Estimated by a model fitted to DFT

Calculations on B_C-F_i in carbon (C) in Fd-3m with surrogate HSE06 yield a binding energy (positive if they attract) (B_C(-1) + F_i(-1) → B_C–F_i(-2)) of -1.4 eV. Calculations on W on Hf's site next to interstitial O in HfO2 in Pca21 with surrogate HSE06 yield a binding energy (positive if they attract) (W_Hf(+1) + O_i(-2) → W_Hf–O_i(-1)) of 0.71 eV. Calculations on Al on Si's site next to N on Si's site in 3C-SiC in F-43m with estimated HSE06 yield a binding energy (positive if they attract) (between neutral defects) of 2.45 eV. Calculations on Ge_Si-Si_O in low quartz (silica) with ML-estimated HSE06 yield a binding energy (positive if they attract) (Ge_Si(0) + Si_O(+3) + h⁺ → Ge_Si–Si_O(+4)) of 3.11 eV.